Within ML-r2SCAN with HSE06's shift, a-Ge₁₂.₃Bi₁₀.₆Ta₅.₅Hf₅.₈O₆₅.₈ (remark: a learned potential made the glass; this method failed a lab check) is found to have an estimated Tauc band gap of 4.3 eV.

Within ML-r2SCAN+rVV10, ordered In₀.₅Al₀.₅Se (I4/mcm) (remark: without LO-TO splitting) is found to have an ω_max(Γ) of 424 cm⁻¹.

Within ML-r2SCAN meta-GGA, RuGa in contact with α-Ga₂O₃(0001) is found to have an interfacial energy of 1.4 J/m^2.

Within ML-r2SCAN+rVV10, NaYS2 (R-3m) (at 300 K) is found to have an isotopically pure lattice thermal conductivity of 5 W/mK.